orthorhombic Nb5Sb2 (space group No. 63) | ML-r²SCAN | resistivity times mean free path along best axis 16.3 ×10⁻¹⁶ Ω m²